ML estimates for materials that may not exist (not first-principles results):

We ran ML-r²SCAN with HSE06's shift on aluminum silicon potassium oxide glass (Al₀.₆₇Si₀.₂₇K₀.₀₆O₁.₅₇₅) (remark: a learned potential made the glass; this method failed a lab check) and found that its predicted Tauc gap is 5.90 eV.

When amorphous Ge37Te25Se34S4 is calculated with ML-r²SCAN with HSE06's shift (remark: a learned potential made the glass; this method failed a lab check), the predicted Tauc gap is 0.86 eV.

We ran ML-r²SCAN with HSE06's shift on amorphous B49Zr27Hf24 oxide (remark: a learned potential made the glass; this method failed a lab check) and found that its predicted Tauc gap is 5.57 eV.

We ran ML-r²SCAN with HSE06's shift on tantalum scandium oxide glass (Ta₀.₆₂Sc₀.₃₈O₂.₁₂) (remark: a learned potential made the glass; this method failed a lab check) and found that its predicted Tauc gap is 4.82 eV.

When silicon boron calcium oxide glass (Si₀.₅₂B₀.₄Ca₀.₀₈O₁.₇₂) is calculated with ML-r²SCAN with HSE06's shift (remark: a learned potential made the glass; this method failed a lab check), the predicted Tauc gap is 7.49 eV.

We ran ML-r²SCAN with HSE06's shift on amorphous Zr41As6Se53 (remark: a learned potential made the glass; this method failed a lab check) and found that its predicted Tauc gap is 2.19 eV.

When Se-Si-As-Te glass (20 at.% Si, 16 at.% As and 7 at.% Te, balance Se) is calculated with ML-r²SCAN with HSE06's shift (remark: a learned potential made the glass; this method failed a lab check), the predicted Tauc gap is 1.82 eV.

When lutetium boron phosphorus lithium oxide glass (Lu₀.₅₄B₀.₂₇P₀.₁₂Li₀.₀₇O₁.₅₅) is calculated with ML-r²SCAN with HSE06's shift (remark: a learned potential made the glass; this method failed a lab check), the predicted Tauc gap is 6.08 eV.

When Te-Sn-In glass (30 at.% Sn and 22 at.% In, balance Te) is calculated with ML-r²SCAN with HSE06's shift (remark: a learned potential made the glass; this method failed a lab check), the predicted Tauc gap is 0.39 eV.

When hafnium phosphorus magnesium oxide glass (Hf₀.₇₂P₀.₂₁Mg₀.₀₇O₂.₀₃₅) is calculated with ML-r²SCAN with HSE06's shift (remark: a learned potential made the glass; this method failed a lab check), the predicted Tauc gap is 5.77 eV.

When Si-doped GeO₂ glass (23 cation % Si) is calculated with ML-r²SCAN with HSE06's shift (remark: a learned potential made the glass; this method failed a lab check), the predicted Tauc gap is 5.20 eV.

When titanium aluminum germanium oxide glass (Ti₀.₄₃Al₀.₃₉Ge₀.₁₈O₁.₈₀₅) is calculated with ML-r²SCAN with HSE06's shift (remark: a learned potential made the glass; this method failed a lab check), the predicted Tauc gap is 4.28 eV.

When ZrYON glass (23.7 at.% Zr, 15.8 at.% Y, 39.3 at.% O and 21.2 at.% N) is calculated with ML-r²SCAN with HSE06's shift (remark: a learned potential made the glass; this method failed a lab check), the predicted Tauc gap is 3.34 eV.

When S-Si-Ge glass (23 at.% Si and 20 at.% Ge, balance S) is calculated with ML-r²SCAN with HSE06's shift (remark: a learned potential made the glass; this method failed a lab check), the predicted Tauc gap is 1.90 eV.

When silicon zinc titanium oxide glass (Si₀.₅₈Zn₀.₂₃Ti₀.₁₉O₁.₇₇) is calculated with ML-r²SCAN with HSE06's shift (remark: a learned potential made the glass; this method failed a lab check), the predicted Tauc gap is 4.61 eV.

We ran ML-r²SCAN with HSE06's shift on tantalum titanium aluminum oxide glass (Ta₀.₄₉Ti₀.₃₄Al₀.₁₇O₂.₁₆) (remark: a learned potential made the glass; this method failed a lab check) and found that its predicted Tauc gap is 4.34 eV.